- CoN8Os2Se4Sr6 (C2): ML-r2SCAN+U shifted to the HSE06 gap refractive index at 589 nm 2.78